Estimates for ideal, clean interfaces

At the estimated r2SCAN+rVV10 level, the trigonal IrGe4(0001)/hexagonal ZnO(10-10) interface (remark: this method failed a lab check: work of separation) shows an interfacial work of separation of 1.59 J/m^2. At the estimated r2SCAN+rVV10 level, the CsCl-type VTc(110)/tetragonal CdSiAs2(101) interface (remark: this method failed a lab check: work of separation) shows an interfacial work of separation of 2.15 J/m^2. At the estimated r2SCAN+rVV10 level, P4/mmm FePd(001) on Pm-3n V3Ge(100) shows an interfacial work of separation of 5.38 J/m^2. At the estimated r2SCAN+rVV10 level, the orthorhombic TiGe2(111)/monoclinic LaNbO4(110) interface (remark: this method failed a lab check: work of separation) shows an interfacial work of separation of 0.68 J/m^2. According to estimated r2SCAN+rVV10, Fm-3m RbCl(100) on Fm-3m ThO2(111) has an interfacial work of separation of 0.36 J/m^2. At the estimated r2SCAN+rVV10 level, the hexagonal WC(11-20)/CrSi2-type TaGe2(10-10) interface shows an interfacial work of separation of 4.27 J/m^2. At the estimated r2SCAN+rVV10 level, the SiO2(100) [I-42d]/rhombohedral AlF3(01-12) interface shows an interfacial work of separation of 2.16 J/m^2. According to estimated r2SCAN+rVV10, the orthorhombic Ni2Si(001)/body-centered cubic Ta(100) interface has an interfacial work of separation of 4.76 J/m^2. At the estimated r2SCAN+rVV10 level, the hexagonal YB2(10-10)/orthorhombic ZrGe2(021) interface shows an interfacial work of separation of 3.45 J/m^2. According to estimated r2SCAN+rVV10, the Ir(001)/Ni2Si(100) interface (remark: this method has passed no lab check, and failed one on pairs that react) has an interfacial work of separation of 4.65 J/m^2. According to estimated r2SCAN+rVV10, the TiN(001)/Mg-terminated MgB2(0001) interface (remark: this method has passed no lab check, and failed one on pairs that react) has an interfacial work of separation of 1.06 J/m^2. At the estimated r2SCAN+rVV10 level, Pnnm FeSe2(010) on I4/mmm Sr4P2O(001) shows an interfacial work of separation of 0.91 J/m^2. At the estimated r2SCAN+rVV10 level, the cubic HoTl(110)/cubic PbS(110) interface (remark: this method failed a lab check: work of separation) shows an interfacial work of separation of 1.46 J/m^2. At the estimated r2SCAN+rVV10 level, the body-centered cubic V(100)/tetragonal RbN3(100) interface (remark: this method failed a lab check: work of separation) shows an interfacial work of separation of 1.01 J/m^2. According to estimated r2SCAN+rVV10, the rhombohedral Sb(0001)/marcasite-type OsSb2(010) interface (remark: this method failed a lab check: work of separation) has an interfacial work of separation of 0.51 J/m^2. At the estimated r2SCAN+rVV10 level, the tetragonal Zr2Si(001)/cubic V3Ge(100) interface shows an interfacial work of separation of 4.23 J/m^2. According to estimated r2SCAN+rVV10, Pm-3n Nb3Au(100) on Pm-3m VRh3(100) has an interfacial work of separation of 5.21 J/m^2. At the estimated r2SCAN+rVV10 level, the cubic Cu3NbSe4(110)/cubic BaSe(100) interface shows an interfacial work of separation of 0.65 J/m^2. According to estimated r2SCAN+rVV10, the bct In(101)/monoclinic NbAs2(20-1) interface has an interfacial work of separation of 1.51 J/m^2. According to estimated r2SCAN+rVV10, P63/mmc Pt2Si3(10-10) on Pnma LaAsTe(001) (remark: this method failed a lab check: work of separation) has an interfacial work of separation of 1.22 J/m^2. At the estimated r2SCAN+rVV10 level, the cubic TiW(111) [bcc (111)]/trigonal CaCd2Sb2(0001) interface (remark: this method failed a lab check: work of separation) shows an interfacial work of separation of 2.61 J/m^2. At the estimated r2SCAN+rVV10 level, the ilmenite-type CaSnO3(01-12)/rhombohedral NaRhO2(0001) interface shows an interfacial work of separation of 0.91 J/m^2. At the estimated r2SCAN+rVV10 level, C2/m Ni3Sn4(001) on Pm-3m BaSnO3(100) (remark: this method failed a lab check: work of separation) shows an interfacial work of separation of 1.57 J/m^2. At the estimated r2SCAN+rVV10 level, the Ag(001)/Ta2C(01−12) interface (remark: this method has passed no lab check, and failed one on pairs that react) shows an interfacial work of separation of 2.61 J/m^2. At the estimated r2SCAN+rVV10 level, the MgCu2-type NdPt2(110)/tetragonal InGaP2(112) [zincblende (110)] interface (remark: this method failed a lab check: work of separation) shows an interfacial work of separation of 2.17 J/m^2. According to estimated r2SCAN+rVV10, the monoclinic Cu2SiS3(010)/cubic Li2Te(111) interface has an interfacial work of separation of 0.35 J/m^2. According to estimated r2SCAN+rVV10, the hexagonal AlB2(10-11)/hexagonal AuSn(0001) interface has an interfacial work of separation of 1.84 J/m^2. According to estimated r2SCAN+rVV10, P42/mnm SnO2(110) on F-43m YPtSb(100) has an interfacial work of separation of 1.95 J/m^2. At the estimated r2SCAN+rVV10 level, the orthorhombic Ti6Ge5(010)/hexagonal GaN(10-10) interface (remark: this method failed a lab check: work of separation) shows an interfacial work of separation of 2.01 J/m^2. At the estimated r2SCAN+rVV10 level, the orthorhombic Cu3Sn(100)/3C-Ag(110) interface shows an interfacial work of separation of 1.99 J/m^2. At the estimated r2SCAN+rVV10 level, P42/mnm IrO2(100) on R-3c LaAlO3(11-20) (remark: this method failed a lab check: work of separation) shows an interfacial work of separation of 3.15 J/m^2. At the estimated r2SCAN+rVV10 level, the orthorhombic Cu2SnTe3(010)/cubic BaZrO3(100) interface (remark: this method failed a lab check: work of separation) shows an interfacial work of separation of 0.47 J/m^2.